Estimated by a model fitted to DFT

[ML-predicted r²SCAN+rVV10] La(001)/Na2O(110) interface (remark: this method failed a lab check: a work of adhesion's change between two substrates): work of interfacial separation per unit area = 1.36 J/m2
[ML-predicted r²SCAN+rVV10] Na3As(0001) on a GaSb(111)A substrate: interface separation energy = 0.71 J/m2
[ML-predicted r²SCAN+rVV10] I4/mcm Hf2Si(001) on Im-3m V(100): interface separation energy = 4.79 J/m2
[ML-predicted r²SCAN+rVV10] Fm-3m Al(100) on P6/mmm VB2(10-12): interface separation energy = 3.21 J/m2
[ML-predicted r²SCAN+rVV10] NaI(110) on an ilmenite-type CaSnO3(10-14) substrate: interface separation energy = 0.62 J/m2
[ML-predicted r²SCAN+rVV10] Pnma PtSi(100) on P-4m2 InGaAs2(100) [zincblende (110)] (remark: this method failed a lab check: work of separation): interface separation energy = 1.9 J/m2
[ML-predicted r²SCAN+rVV10] Zr2Se(010) on a GaSe(0001) (P6_3/mmc) substrate (remark: this method failed a lab check: work of separation): interface separation energy = 1.25 J/m2
[ML-predicted r²SCAN+rVV10] KBr(100) on a Ca3AsN(100) substrate: interface separation energy = 0.34 J/m2